## C₇N₂O₃STl₈ (space group #2)
ML-r2SCAN+rVV10 results
CBM effective mass: 0.68 mₑ

## C₄GeLaN₈Y (space group #82)
ML-r2SCAN results
CBM effective mass: 2.11 mₑ